Estimated by a model fitted to DFT

hexagonal Tm(10-10) on a rhombohedral La4Ti3O12(10-14) substrate; ML-predicted r2SCAN+rVV10 (remark: this method failed a lab check: work of separation); work of separation 2.6 J/m²
cubic PtP2(110) on an orthorhombic CaZrO3(001) substrate; ML-predicted r2SCAN+rVV10; work of separation 1.4 J/m²